These calculated values have been blurred a little, so none is exact.

Question: For Ti alloyed with W (T = 650 K), what is the segregation energy at the most favourable site in approximate DFT (r2SCAN)? Answer: about -0.7 eV.
For a system consisting of Pt alloyed with Ta (T = 500 K), the approximate DFT (r2SCAN) segregation energy at the most favourable site is -0.55 eV.
Approximate DFT (r2SCAN) segregation energy at the most favourable site for In in Au at 550 K: -0.5 eV.
The predicted segregation energy at the most favourable site for Ni alloyed with Mo (T = 400 K), using approximate DFT (r2SCAN), is about -0.5 eV.
For Ti alloyed with Al (T = 800 K), the approximate DFT (r2SCAN) segregation energy at the most favourable site is 0.24 eV.
Checked the approximate DFT (r2SCAN) segregation energy at the most favourable site for Ta in Al at 650 K and got about -0.64 eV.
Approximate DFT (r2SCAN) segregation energy at the most favourable site for Cu alloyed with Ge (T = 750 K): about -0.4 eV.
At the approximate DFT (r2SCAN) level, the segregation energy at the most favourable site for Rh alloyed with P (T = 800 K) is about -2.0 eV.
The approximate DFT (r2SCAN) prediction for the segregation energy at the most favourable site of Ru alloyed with Sb (T = 500 K) is -1.23 eV.
The approximate DFT (r2SCAN) value of the segregation energy at the most favourable site for Au alloyed with Al (T = 700 K) is about -0.1 eV.
The short answer is that the approximate DFT (r2SCAN) segregation energy at the most favourable site for Mo alloyed with Re (T = 600 K) is -0.43 eV.
Question: For Au alloyed with K (T = 650 K), what is the segregation energy at the most favourable site in approximate DFT (r2SCAN)? Answer: about -1.09 eV.
The table lists the approximate DFT (r2SCAN) segregation energy at the most favourable site for Au alloyed with Bi (T = 750 K) as about -0.73 eV.
The approximate DFT (r2SCAN) number for the segregation energy at the most favourable site of Ta alloyed with Cd (T = 550 K) is about -0.2 eV.
In this work, the segregation energy at the most favourable site for Ni in Au at 550 K at the approximate DFT (r2SCAN) level is about 0.0 eV.
For Al alloyed with Te (T = 450 K), approximate DFT (r2SCAN) gives the segregation energy at the most favourable site as about -1.41 eV.
For the segregation energy at the most favourable site of Pd alloyed with Ga (T = 650 K), approximate DFT (r2SCAN) yields -0.83 eV.
The value we adopt for the approximate DFT (r2SCAN) segregation energy at the most favourable site of Rh alloyed with Zr (T = 550 K) is about -0.71 eV.
